These calculated values have been blurred a little, so none is exact.

Method: approximate HSE06; property: transition level above valence band (+1/0); structure: the complex formed by Sb on a lattice site and S on a lattice site (SbSi–SSi) in Si; value: about 1.48 eV.
Here the segregation energy (from the interior of Si0.5Ge0.5) for In in place of Ge or Si at the interface of Si0.5Ge0.5 on Si(001) (1.69×10¹⁴ per cm²) (remark: the alloy is an ordered stand-in) is given by approximate HSE06 as about 0.04 eV.
For the complex formed by the H interstitial and an O-site vacancy (Hᵢ–V_O) in bromellite (BeO), the approximate r2SCAN binding energy (positive if they attract) (v_O(+2) + H_i(+1) → v_O–H_i(+3)) is -1.90 eV.
Question: For Ge replacing Al, Ga or In at the interface of In₀.₅Al₀.₅P grown on (001) In₀.₅Ga₀.₅P (0.78×10¹⁴ per cm²), what is the segregation energy (from the interior of In0.5Ga0.5P) in approximate r2SCAN? Answer: 0.02 eV.
